A fitted model's guesses for real and hypothetical materials.

When BBrCa₂N₂ in Ima2, orthorhombic is calculated with ML-PBEsol+U, the highest polar longitudinal frequency is 1835 cm-1.
When GdTa3O9 in P21/m is calculated with ML-r2SCAN and PBEsol+U, the highest polar longitudinal frequency is 907 cm-1.
We ran ML-r2SCAN and r2SCAN+rVV10 on AgPSe₃ in C2/m, monoclinic and found that its highest polar longitudinal frequency is 469 cm-1.
When CsO₈P₂Ta in C2/m, monoclinic is calculated with ML-r2SCAN, the highest polar longitudinal frequency is 1271 cm-1.
We ran ML-r2SCAN on Ba₂InNdO₅ in P2₁, monoclinic and found that its highest polar longitudinal frequency is 627 cm-1.
When Mo₃S₈W in P6̄m2, hexagonal is calculated with ML-r2SCAN and r2SCAN+rVV10, the highest polar longitudinal frequency is 479 cm-1.
When GaY15O24 in C2 is calculated with ML-r2SCAN and HSE06, the highest polar longitudinal frequency is 646 cm-1.
We ran ML-r2SCAN and r2SCAN+rVV10 on La₆Li₂SSe₉ in Cmcm, orthorhombic and found that its highest polar longitudinal frequency is 370 cm-1.
We ran ML-r2SCAN+rVV10 and r2SCAN on CuF₈Hg₂Sr in P1̄, triclinic and found that its highest polar longitudinal frequency is 510 cm-1.
We ran ML-r2SCAN+rVV10 and r2SCAN on CdPt₂S₂Se₆SrZn₂ in I4̄2m, tetragonal and found that its highest polar longitudinal frequency is 357 cm-1.
We ran ML-r2SCAN on O₅Sc₂Sr₂ in C2/m, monoclinic and found that its highest polar longitudinal frequency is 730 cm-1.
We ran ML-r2SCAN+U and HSE06 on cubic perovskite cesium magnesium fluoride and found that its highest polar longitudinal frequency is 464 cm-1.
When MnNiO₇P₂ in C2, monoclinic is calculated with ML-r2SCAN+U and HSE06, the highest polar longitudinal frequency is 1242 cm-1.
When Bi₆O₈Se in R3̄, rhombohedral is calculated with ML-r2SCAN, the highest polar longitudinal frequency is 595 cm-1.
When Ba₂CuF₂KTe₂ in P4̄m2, tetragonal is calculated with ML-r2SCAN, the highest polar longitudinal frequency is 300 cm-1.
We ran ML-r2SCAN on GeO₇V₂ in P2₁/c, monoclinic and found that its highest polar longitudinal frequency is 1062 cm-1.
When Cl₂DyF in C2/c, monoclinic is calculated with ML-r2SCAN, the highest polar longitudinal frequency is 481 cm-1.
We ran ML-r2SCAN on C₁₄H₉ClN₂O₂ in P2₁, monoclinic and found that its highest polar longitudinal frequency is 3296 cm-1.
We ran ML-r2SCAN+U and HSE06 on Ca₆In₂Mn₅O₂₄Ru₃ in C2, monoclinic and found that its highest polar longitudinal frequency is 739 cm-1.
When Br₂F₉RbSn₃ in P1̄, triclinic is calculated with ML-r2SCAN, the highest polar longitudinal frequency is 604 cm-1.
When BrH₂Y in R3̄m, rhombohedral is calculated with ML-r2SCAN and r2SCAN+rVV10, the highest polar longitudinal frequency is 1288 cm-1.
We ran ML-r2SCAN on AlCa₂O₅Sc in Ima2, orthorhombic and found that its highest polar longitudinal frequency is 870 cm-1.
We ran ML-r2SCAN on CdLiP in F4̄3m, cubic and found that its highest polar longitudinal frequency is 352 cm-1.
We ran ML-r2SCAN+rVV10 and r2SCAN on SrLa2O4 in I-42d and found that its highest polar longitudinal frequency is 531 cm-1.